Approximate values: calculated results with some random noise added.

Modelling Al solute in Ti at 800 K with approximate DFT-r2SCAN, one finds that the segregation energy at the deepest site is -0.51 eV.
With exchange and correlation described by approximate DFT-r2SCAN, the segregation energy at the deepest site for Y solute in W at 800 K is -2.15 eV.
The predicted segregation energy at the deepest site for Sr solute in Ni at 700 K, using approximate DFT-r2SCAN, is -2.33 eV.
In the case of Pd solute in W at 400 K, the segregation energy at the deepest site from approximate DFT-r2SCAN is about -1.85 eV.
When Cd solute in Ag at 550 K is treated with approximate DFT-r2SCAN, the segregation energy at the deepest site is -0.16 eV.
The value we adopt for the approximate DFT-r2SCAN segregation energy at the deepest site of Mo solute in Rh at 500 K is 0.05 eV.
At the approximate DFT-r2SCAN level, the segregation energy at the deepest site for Ga solute in Mo at 700 K is about -1.00 eV.
